# Machine-learning estimates for known or invented materials (not simulated directly)

When monoclinic Ga1 Sb6 Sc10 [C2] is calculated with ML-r²SCAN, the rigidity modulus is 45.0 GPa. When Ag2BaGeS4(100) covered by MgI2(0001) is calculated with ML-r2SCAN+rVV10 with HSE06 band edges, the VBO (MgI2 relative to Ag2BaGeS4) is -1.42 eV. We ran ML-r2SCAN+rVV10 with HSE06 band edges on CsS(101) covered by TiS3(001), coincidence cell 2 and found that its VBO (TiS3 relative to CsS) is -0.41 eV. We ran ML-r2SCAN+U on Ca3Cr2Ni3O12 [Ia-3d] (at 300 K) and found that its κ_lat without phonon-isotope scattering is 4.6 W/m-K. When rhombohedral N2 Ta1 Zr1 [R-3m] is calculated with ML-r²SCAN, the bulk resistivity at room temperature is 20.8 μΩ cm. We ran ML-r2SCAN+rVV10 with HSE06 band edges on Rh(111) in contact with M′-fergusonite-type YTaO4(010) and found that its Schottky barrier to the conduction band is 1.51 eV. We ran ML-r2SCAN+U on MnSnGeO5 [P-1] and found that its E_f is -1.95 eV atom⁻¹. We ran ML-r2SCAN with HSE06's shift on amorphous boron aluminum silicon magnesium oxide (B0.73Al0.14Si0.09Mg0.04O1.525) (remark: a learned potential made the glass; this method failed a lab check) and found that its estimated E_g (Tauc) is 7.54 eV. When monoclinic C2 Cs1 Gd1 Li4 O14 Te2(11-3) [P21/c] is calculated with ML-r²SCAN, the surface energy is 0.59 J/m². We ran ML-r2SCAN+rVV10 on triclinic Rb1 S8 Sb1 Se1 Si3 [P-1] and found that its estimated band-gap energy is 2.19 eV. We ran ML-r2SCAN+rVV10 with HSE06 band edges on cubic LaGaO3(110) contacted by PtGe(101) (remark: this method failed a lab check) and found that its Schottky barrier to the conduction band is 1.63 eV. We ran ML-r2SCAN+rVV10 on cubic titanium(IV) carbide [Fm-3m] and found that its rigidity modulus is 200 GPa.